Machine-learning estimates, not calculations

- 4H-SiC, complex of an extra Ni atom between lattice sites and one Cr atom in place of a host C atom at nearest-neighbour separation: ML-predicted HSE06 binding energy when E_F lies at the conduction band's bottom 0.82 eV
- monoclinic HfO2, substitutional In on the Hf site immediately neighbouring an extra O atom between lattice sites: ML-estimated HSE06 pair binding energy for a Fermi level at the host's own trapped hole's level 0.45 eV
- monoclinic ZrO2 (space group P21/c), Nb in place of one Zr atom beside Cd replacing a Zr atom: ML-HSE06 binding energy (positive if they attract) (Cd_Zr(-2) + Nb_Zr(0) → Cd_Zr–Nb_Zr(-2)) 0.15 eV
- SiGe, ordered as zinc blende (the real alloy is random), P occupying one Si site and Li at an interstitial site side by side: ML-estimated HSE06 equilibrium binding energy at mid-gap -0.4 eV
- zinc-blende ZnTe, Si on Zn's site next to Si on Zn's site: ML-estimated HSE06 binding energy, neutral complex from neutral partners 0.59 eV
- ZB GaAs, nearest-neighbor pair of substitutional Si on the As sublattice and a Nb_Ga substitution: ML-HSE06 binding energy (positive if they attract) (between neutral defects) 1.19 eV
- wurtzite GaN, single N interstitial paired with Li substituting for Ga at nearest-neighbour distance: ML-HSE06 pair binding energy at total charge 0 2.67 eV
- B1 MgO, As_O-P_O pair: ML-predicted HSE06 pair binding energy (As_O(0) + P_O(0) → As_O–P_O(0)) 1.83 eV
- hafnon, HfSiO4, Re atom occupying a Hf site next to interstitial Be: ML-HSE06 complex binding energy for total charge +3 -0.52 eV
- cubic Y2O3 (space group Ia-3), Ti_Y substitutional defect adjacent to B at a site normally held by Y: ML-estimated HSE06 pair binding energy at total charge -3 0.34 eV
- 2H-MoS2, O at an interstitial site immediately neighbouring interstitial H: surrogate HSE06 binding energy (positive if they attract) (H_i(+1) + O_i(0) → H_i–O_i(+1)) 0.37 eV
- diamond cubic Si, F on Si's site next to interstitial Na: surrogate HSE06 binding energy evaluated at the valence band's top -0.08 eV
- β-Ga2O3, vacancy of O next to interstitial Li: estimated HSE06 binding energy (positive if they attract) (between neutral defects) 0.17 eV
- HfZrO4 (space group Pc), substitutional In on the Hf sublattice paired with the O vacancy, an ordered alloy: estimated HSE06 binding energy in the neutral charge state 3.95 eV
- β-Si3N4, nearest-neighbour pair of the In_Si substitutional defect and S at a site normally held by N: ML-HSE06 binding energy at E_F = the conduction band's bottom -0.44 eV
- sapphire (Al2O3), Li_Al-Na_i pair: surrogate HSE06 binding energy (positive if they attract) (Fermi level at the valence band's top) 0.07 eV
- alpha-quartz SiO2 (space group P3221), Na interstitial as a nearest neighbour of interstitial Li: ML-predicted HSE06 binding energy (positive if they attract) (Li_i(-1) + Na_i(+1) → Li_i–Na_i(0)) 2.18 eV
- bixbyite In2O3 (space group Ia-3), one Mo atom in place of a host In atom as a nearest neighbour of substitutional La on the In site: ML-HSE06 binding energy (positive if they attract) (Fermi level at the host's own trapped hole's level) -0.04 eV
- hexagonal La2O3, first-neighbour pair formed by H at an interstitial site and a single B atom replacing La: surrogate HSE06 binding energy for B_La(0) + H_i(-1) → B_La–H_i(-1) 0.93 eV
- rutile SnO2, Be on Sn's site next to Nb on Sn's site: surrogate HSE06 stabilization energy of the pair in Be_Sn(0) + Nb_Sn(+1) → Be_Sn–Nb_Sn(+1) 0.52 eV
- 2H-WSe2 (space group P63/mmc), substitutional Ti on the W sublattice paired with a K atom at an interstitial site: estimated HSE06 binding energy (positive if they attract) (Ti_W(-2) + K_i(+1) → Ti_W–K_i(-1)) 0.84 eV
- tungstenite (WS2) (space group P63/mmc), N atom occupying a S site next to a Si atom occupying a W site: ML-predicted HSE06 binding energy evaluated at mid-gap -0.33 eV
- germanium, single Ge interstitial next to a single Sb atom replacing Ge: ML-predicted HSE06 binding energy, neutral complex from neutral partners 0.16 eV
- wurtzite AlN, vanadium in an interstitial position neighboring a substitutional Li impurity at the Al site: ML-estimated HSE06 binding energy (positive if they attract) (Li_Al(-2) + vanadium_i(+2) → Li_Al–vanadium_i(0)) 3.21 eV
- zircon, ZrSiO4, Al_Zr substitution next to Ca replacing a Si atom: ML-HSE06 binding energy associated with Al_Zr(-1) + Ca_Si(-2) → Al_Zr–Ca_Si(-3) -0.11 eV
- zinc-blende GaP (space group F-43m), first-neighbour pair formed by one In atom in place of a host Ga atom and an extra Cu atom between lattice sites: ML-estimated HSE06 binding energy (positive if they attract) (In_Ga(0) + Cu_i(-1) → In_Ga–Cu_i(-1)) 0.13 eV
- fluorite CaF2, N substituting for F in the first coordination shell of La occupying one Ca site: ML-predicted HSE06 binding energy (positive if they attract) (La_Ca(+1) + N_F(+2) → La_Ca–N_F(+3)) -0.91 eV
- rutile GeO2, O monovacancy and substitutional S on the O site side by side: surrogate HSE06 equilibrium binding energy at the conduction band's bottom 0.51 eV